Estimated by a model fitted to DFT

crystal & theory & remark & work of separation [J/m²] \\
\hline
Ru$_{5}$Si$_{3}$(110) (Pbam)/MnTe(0001) (P6$_{3}$/mmc) stack & ML-r²SCAN+rVV10 & this method failed a lab check: work of separation & 1.96 \\
BAsO$_{4}$(100) (I$\bar{4}$)/Ag$_{2}$SiO$_{3}$(001) (P2$_{1}$2$_{1}$2$_{1}$) stack & ML-r²SCAN+rVV10 & - & 1.67 \\
MgWO$_{4}$(110) (P2/c)/Bi$_{4}$Si$_{3}$O$_{12}$(110) (I$\bar{4}$3d) stack & ML-r²SCAN+rVV10 & - & 0.98 \\
P4/mmm CoPt(001) on P42/nmc HfO2(101) & ML-r²SCAN+rVV10 & this method failed a lab check: work of separation & 1.73 \\
RbBr(110) (Fm$\bar{3}$m)/CuBS$_{2}$(101) (I$\bar{4}$2d) stack & ML-r²SCAN+rVV10 & - & 0.46 \\
RbLuS$_{2}$(10$\bar{1}$4) (R$\bar{3}$m)/AgInSe$_{2}$(110) (I$\bar{4}$2d) stack & ML-r²SCAN+rVV10 & - & 0.53 \\
Cmcm SrSn(010) on I4/mmm TiAl3(101) & ML-r²SCAN+rVV10 & - & 1.11 \\
HoRh(110) (Pm$\bar{3}$m)/Ag$_{2}$SO$_{4}$(011) (Fddd) stack & ML-r²SCAN+rVV10 & this method failed a lab check: work of separation & 2.54 \\
Gd$_{2}$BiO$_{2}$(103) (I4/mmm)/Hf$_{2}$Ge(101) (I4/mcm) stack & ML-r²SCAN+rVV10 & - & 2.04 \\
WP$_{2}$(010) (Cmc2$_{1}$)/AlTaO$_{4}$(010) (Pbcn) stack & ML-r²SCAN+rVV10 & this method failed a lab check: work of separation & 0.46 \\
PdHg(110) (P4/mmm)/SiO$_{2}$(10$\bar{1}$0) (P3$_{2}$21) stack & ML-r²SCAN+rVV10 & this method failed a lab check: work of separation & 1.53 \\
Fm-3m CoSi2(111) on P-3m1 SnS2(0001) & ML-r²SCAN+rVV10 & this method failed a lab check: work of separation & 1.16 \\
Sc(0001)/ZrO$_{2}$(110) (polar orthorhombic hafnia type) & ML-r²SCAN+rVV10 & this method failed a lab check: a work of adhesion's change between two substrates & 2.38 \\
NbN(100) (Fm$\bar{3}$m)/K$_{2}$PdCl$_{6}$(100) (Fm$\bar{3}$m) stack & ML-r²SCAN+rVV10 & this method failed a lab check: work of separation & 0.6 \\
YAg(111) (Pm$\bar{3}$m)/PrB$_{6}$(111) (Pm$\bar{3}$m) stack & ML-r²SCAN+rVV10 & - & 2.06 \\
P6/mmm ThNi2(0001) on P42/mnm TiO2(110) & ML-r²SCAN+rVV10 & this method failed a lab check: work of separation & 2.42 \\
P6222 NbSi2(0001) on R-3m Y2C(0001) & ML-r²SCAN+rVV10 & - & 2.89 \\
Pm-3n V3Ge(110) on Pm-3m HfRu(110) & ML-r²SCAN+rVV10 & - & 4.61 \\
CoGa(110) (Pm$\bar{3}$m)/Ti$_{3}$InN(100) (Pm$\bar{3}$m) stack & ML-r²SCAN+rVV10 & - & 3.42 \\
P-6m2 MoC(10-10) on Pbca PdS2(001) & ML-r²SCAN+rVV10 & this method failed a lab check: work of separation & 1.22 \\
Cr(100) (Im$\bar{3}$m)/Au(111) (Fm$\bar{3}$m) stack & ML-r²SCAN+rVV10 & - & 3.23 \\
Au(111) (Fm$\bar{3}$m)/Pd$_{3}$Te$_{2}$(021) (Cmcm) stack & ML-r²SCAN+rVV10 & - & 1.82 \\
TmTl(110) (Pm$\bar{3}$m)/Si(100) (Fd$\bar{3}$m) stack & ML-r²SCAN+rVV10 & this method failed a lab check: work of separation & 2.13 \\
Pnma LaYO3(100) on Imma BaPbO3(121) & ML-r²SCAN+rVV10 & - & 1.96 \\
Cu$_{3}$Al(001) (Pmmn)/Nd(0001) (P6$_{3}$/mmc) stack & ML-r²SCAN+rVV10 & - & 2.61 \\
PtS(001) (P4$_{2}$/mmc)/Ba$_{2}$OTe(001) (P4/nmm) stack & ML-r²SCAN+rVV10 & - & 0.48 \\
Sb$_{2}$Te$_{3}$(0001) (R$\bar{3}$m)/Li$_{2}$O(111) (Fm$\bar{3}$m) stack & ML-r²SCAN+rVV10 & - & 0.28 \\
PdGa(111) (P2$_{1}$3)/Nb$_{2}$B$_{3}$(010) (Cmcm) stack & ML-r²SCAN+rVV10 & - & 4.1 \\
CoSi$_{2}$(111) (Fm$\bar{3}$m)/Ho(10$\bar{1}$1) (P6$_{3}$/mmc) stack & ML-r²SCAN+rVV10 & - & 3.74 \\
K(110)/molybdenum disilicide-structured WSi$_{2}$(110) & ML-r²SCAN+rVV10 & this method has passed no lab check, and failed one on pairs that react & 1.03 \\
ScPt(111) (Pm$\bar{3}$m)/Na$_{2}$S(111) (Fm$\bar{3}$m) stack & ML-r²SCAN+rVV10 & this method failed a lab check: work of separation & 1.38 \\
TiRu(100) (Pm$\bar{3}$m)/Ba$_{3}$P$_{4}$(100) (Fdd2) stack & ML-r²SCAN+rVV10 & this method failed a lab check: work of separation & 3.09 \\